Output of a DFT surrogate for possibly hypothetical materials (not simulated directly):

ML-r²SCAN with HSE06 band edges run on SrAs₂O₆ (#15), S_{As} (remark: further charges may be stable) finished: transition level above valence band (+1/0) = 3.51 eV
ML-HSE06 run on Cd₂Na₁₄O₉ (#147), In_{Cd} (remark: further charges may be stable) finished: transition level above valence band (+1/0) = 2.83 eV